Estimates for ideal, clean interfaces

{"formula": "TaP(001)/Ta3Al2C(100)", "xc": "surrogate r²SCAN+rVV10", "W_sep [J/m2]": 4.66}
{"formula": "I4/mmm Pt2Si(101) on I4/mmm Dy2O2Te(102)", "xc": "surrogate r²SCAN+rVV10", "remark": "this method failed a lab check: work of separation", "W_sep [J/m2]": 1.23}
{"formula": "TiSi2(010) [Cmcm]/Nb2Se(001)", "xc": "surrogate r²SCAN+rVV10", "W_sep [J/m2]": 2.48}
{"formula": "ScRh3(100)/Ti2AlC(0001)", "xc": "surrogate r²SCAN+rVV10", "W_sep [J/m2]": 5.96}
{"formula": "P-3m1 Sc2C(10-10) on Ibam Ba2ZnBi2(011)", "xc": "surrogate r²SCAN+rVV10", "remark": "this method failed a lab check: work of separation", "W_sep [J/m2]": 1.23}
{"formula": "Pt(111) coating on OsO2(101)", "xc": "surrogate r²SCAN+rVV10", "remark": "this method has passed no lab check, and failed one on pairs that react", "W_sep [J/m2]": 2.15}
{"formula": "Mg(10-10)/LaRh2(111)", "xc": "surrogate r²SCAN+rVV10", "W_sep [J/m2]": 2.16}
{"formula": "Sr(001) coating on K-ended KMgF3(001)", "xc": "surrogate r²SCAN+rVV10", "remark": "this method failed a lab check: a work of adhesion's change between two substrates", "W_sep [J/m2]": 0.2}
{"formula": "Fd-3m SrPd2(111) on P-3m1 Ta2C(0001)", "xc": "surrogate r²SCAN+rVV10", "W_sep [J/m2]": 2.72}
{"formula": "K2SiF6(110)/RbTmO2(10-11)", "xc": "surrogate r²SCAN+rVV10", "W_sep [J/m2]": 0.34}
{"formula": "Sc2C(01-11)/Ag(100)", "xc": "surrogate r²SCAN+rVV10", "W_sep [J/m2]": 1.86}
{"formula": "Tc(10-10)/rhombohedral LaAlO3(01-12)", "xc": "surrogate r²SCAN+rVV10", "remark": "this method failed a lab check: work of separation", "W_sep [J/m2]": 1.57}
{"formula": "Fm-3m Mg2Ge(110) on Pnma LaGaO3(100)", "xc": "surrogate r²SCAN+rVV10", "W_sep [J/m2]": 1.58}
{"formula": "NiB(111)/Re(10-10)", "xc": "surrogate r²SCAN+rVV10", "W_sep [J/m2]": 4.76}
{"formula": "P63/mmc Re(0001) on R32 Ni3Se2(01-12)", "xc": "surrogate r²SCAN+rVV10", "W_sep [J/m2]": 2.66}
{"formula": "Fm-3m Co2FeAl(100) on Pna21 BiInO3(100)", "xc": "surrogate r²SCAN+rVV10", "remark": "this method failed a lab check: work of separation", "W_sep [J/m2]": 2.26}
{"formula": "R-3m Ti8C5(01-15) on R3m GeTe(11-20)", "xc": "surrogate r²SCAN+rVV10", "remark": "this method failed a lab check: work of separation", "W_sep [J/m2]": 2.09}
{"formula": "Co2AlSi2(0001)/Lu(10-10)", "xc": "surrogate r²SCAN+rVV10", "W_sep [J/m2]": 3.69}
{"formula": "Ti3AlN(111)/BaNbO3(100)", "xc": "surrogate r²SCAN+rVV10", "W_sep [J/m2]": 2.78}
{"formula": "NbAu2(10-11)/V5Si3(101)", "xc": "surrogate r²SCAN+rVV10", "W_sep [J/m2]": 3.52}
{"formula": "Pt(111)/TiSi2(111) [Fddd]", "xc": "surrogate r²SCAN+rVV10", "W_sep [J/m2]": 4.14}
{"formula": "triclinic HfZrO4(101) [baddeleyite (-101)]/RbSmSe2(10-11)", "xc": "surrogate r²SCAN+rVV10", "W_sep [J/m2]": 0.91}
{"formula": "BaAg2(011)/LaTaO4(001)", "xc": "surrogate r²SCAN+rVV10", "remark": "this method failed a lab check: work of separation", "W_sep [J/m2]": 1.12}
{"formula": "NbTe2(10-1)/Cu(100)", "xc": "surrogate r²SCAN+rVV10", "W_sep [J/m2]": 1.2}
{"formula": "NiS(02-21)/Si(110)", "xc": "surrogate r²SCAN+rVV10", "remark": "this method failed a lab check: work of separation", "W_sep [J/m2]": 2.08}
{"formula": "Fm-3m CoSi2(111) on P-3m1 Ta2C(01-11)", "xc": "surrogate r²SCAN+rVV10", "W_sep [J/m2]": 3.36}
{"formula": "NiAl(110) on BN(0001) (layered boron nitride structure)", "xc": "surrogate r²SCAN+rVV10", "remark": "this method failed its lab check", "W_sep [J/m2]": 0.32}
{"formula": "SrRuO3(100)/PrHg(110)", "xc": "surrogate r²SCAN+rVV10", "W_sep [J/m2]": 3.38}
{"formula": "Pd(110)/HfRu(110)", "xc": "surrogate r²SCAN+rVV10", "W_sep [J/m2]": 4.55}
{"formula": "R-3c InBO3(10-11) on Cmc21 Si2N2O(110)", "xc": "surrogate r²SCAN+rVV10", "W_sep [J/m2]": 1.99}
{"formula": "P-3m1 Zr5Te6(10-10) on Cmc21 BaZnF4(110)", "xc": "surrogate r²SCAN+rVV10", "remark": "this method failed a lab check: work of separation", "W_sep [J/m2]": 0.75}
{"formula": "Ti3AlN(100)/TbMg(100)", "xc": "surrogate r²SCAN+rVV10", "W_sep [J/m2]": 2.51}